Neural-network predictions for known or invented materials (not calculations):

ML-r²SCAN shifted to the HSE06 gap gives Li6NBr3 (P21/c) a Abbe number of 19.2.